Estimates for ideal, clean interfaces

body-centered tetragonal In(110)/orthorhombic Sr<sub>2</sub>Si(010) by estimated r2SCAN+rVV10 (remark: this method failed a lab check: work of separation) -> W<sub>sep</sub> 1.3 J/m^2
Pm-3m YbIn(110) on P4/nmm CaHBr(001) by estimated r2SCAN+rVV10 (remark: this method failed a lab check: work of separation) -> W<sub>sep</sub> 0.34 J/m^2
Fm-3m SrF2(111) on F-43m AlAs(111)A by estimated r2SCAN+rVV10 -> W<sub>sep</sub> 1.06 J/m^2
diamond-structured C(110) covered by Pb(001) by estimated r2SCAN+rVV10 (remark: this method failed its lab check) -> W<sub>sep</sub> 1.84 J/m^2